Estimates, from a fitted model

Columns: ML-estimated linear thermal expansion coefficient [10⁻⁶/K]; ML-estimated bulk modulus [GPa]
Lu1.99Yb0.01O3, 7.8, 156
PbLi₃C, 22, 47.9
Cs3AlP2O8, 22, 37.3
CrSr₂PO₆, 10, 142
iron triiodide, 28, 12.8
Mo₀.₉₂V₀.₀₈, 5.8, 258
LaCa2Br3I4, 26, 16.7
In0.11Tl0.89, 31, 33.1
Ba₃GeO₅, 13, 75
Sc₀.₈₉Yb₀.₁₁BO₃, 3.7, 166
CoB₀.₇₅Al₀.₂₅, 10, 248
Si₄Bi₃, 10, 49.0
SnCa₂Te₄ [Pccn], 16, 27.2
KGa(SiO3)2, 10, 75
LuNdO₃, 9, 159
Zn₂.₇₆Ni₀.₂₄N₂, 12, 147